Surrogate-model predictions

According to surrogate r²SCAN+rVV10, P63/mmc Zn(0001) on F-43m NiMnSb(110) has a work of separation of 1.7 J/m².
At the surrogate r²SCAN+rVV10 level, the cobalt monosilicide (111) [P2₁3]/ZrMo₂ (111) [Fd3̄m] interface shows a work of separation of 4.78 J/m².
At the surrogate r²SCAN+rVV10 level, the iridium (110) [Fm3̄m]/ditungsten carbide (101) [Pbcn] interface shows a work of separation of 5.94 J/m².
At the surrogate r²SCAN+rVV10 level, the platinum manganese (001) [P4/mmm]/tungsten (110) [Im3̄m] interface shows a work of separation of 4.81 J/m².